Provenance: each value below was estimated by a machine-learned model emulating the named method, and none was calculated or measured. Some random noise has been added.

With ML-estimated r2SCAN, the interfacial work of separation (both surfaces relaxed, impurity retained by the one that binds it more strongly) for Ti-ended TiB2(0001) (aluminium diboride structure) covered first with 5.6e14 Cl atoms per square centimetre and then with Cu(111) (remark: not checked against measurements) is about 0.00 J/m2.
In the case of an interstitial Au atom at the Si(001) face beneath a layer of Pd2B (remark: an idealized interface), the segregation energy (dopant energy at the best interface site minus that inside the semiconductor) from ML-estimated r2SCAN is -2.2 eV.
Going by ML-estimated HSE06, the neutral binding energy (referenced to the two isolated neutral defects, positive if pairing is favoured) for a pair of adjacent defects in Si comprising the Zn interstitial and Fe at a site normally held by Si should be 2.46 eV.
Using ML-estimated r2SCAN+rVV10, we find that the interfacial work of separation (both surfaces relaxed, impurity retained by the one that binds it more strongly) for an interface holding 6.9e14 Cl atoms per square centimetre between TiAl(101) and baddeleyite-type HfO2(-111) (remark: this method failed a lab check: a work of adhesion's change between two substrates) is about 0.52 J/m².
Next is In occupying one Ge site located at the Ge(001)/Zr2Si boundary (remark: an idealized interface), where ML-estimated r2SCAN puts the interfacial segregation energy at -1.2 eV.
Going by ML-estimated HSE06, the binding energy of the added interstitial for the vacancy-centred N4V cluster in silicon after capturing one H atom in an interstitial position (remark: all defects neutral) should be 1.7 eV.
At the ML-estimated HSE06 level, the binding energy (energy released when two neutral defects form a neutral pair) for the nearest-neighbour configuration of W on the Ge sublattice and substitutional Hf on the Ge site in SiGe, ordered as zinc blende (the real alloy is random) is 0.58 eV.
At the ML-estimated HSE06 level, the cluster binding energy (isolated neutral vacancy and dopants minus the neutral cluster) for a vacancy with two Mg and two P on neighbouring lattice sites in Si is about 7.3 eV.
ML-estimated HSE06 | substitutional Sb on the Si site in the first coordination shell of the W_Ge substitutional defect in SiGe, ordered as zinc blende (the real alloy is random) | association energy (energy released on pairing, with all species neutral) | 1.4 eV
The relaxed work of separation that ML-estimated r2SCAN assigns to the In(101)/B-ended aluminium diboride-type VB2(0001) interface after the addition of 5.8 atoms/nm² of Cl (remark: not checked against measurements) is about 1.1 J/m².
Next is one S atom in an interstitial position sitting between the Gd3Si5 film and the Ge(111) surface (remark: an idealized interface), where ML-estimated r2SCAN puts the segregation energy (energy change on moving the dopant from inside the semiconductor to its most stable interface site) at -5.0 eV.
For a system consisting of NiAl(110) bonded to VSi-ended A15-type V3Si(001) with 3.8 atoms/nm² of F in between (remark: not checked against measurements), the ML-estimated r2SCAN relaxed separation work (lower of the values for leaving the impurity on the film or on the substrate) is about 1.31 J/m².
Turning to a single Cr interstitial as a nearest neighbour of O occupying one P site in zinc-blende InP (remark: all defects neutral), the ML-estimated HSE06 defect-pair binding energy amounts to 0.8 eV.
Note on an interface holding H at an areal density of 14.3 nm^-2 between Co(0001) and CrB-type VB(111) (remark: this method has passed no lab check, and failed one on pairs that react): work of separation (relaxed separated slabs minus the joined interface, per unit area, with the impurity on its preferred side) with ML-estimated r2SCAN+rVV10 is 2.8 J/m².
Within ML-estimated r2SCAN, the relaxed work of adhesion for Pd(001) in contact with BaO-ended BaTiO3(001) (cubic perovskite structure) across an interface containing S at 1.00 monolayer coverage (remark: not checked against measurements) comes to 0.5 J/m².
